Estimated by a model fitted to DFT

Compound & Theory & Remark & Work of separation [J/m²] \\
\hline
BaAgP(11$\bar{2}$0) (P6$_3$/mmc)/Li$_3$Sb(111) (Fm$\bar{3}$m) interface & surrogate r²SCAN+rVV10 & - & 0.93 \\
In(110) (I4/mmm)/Si$_3$Ge(110) (P$\bar{4}$m2) [diamond structure (100)] interface & surrogate r²SCAN+rVV10 & this method failed a lab check: work of separation & 1.84 \\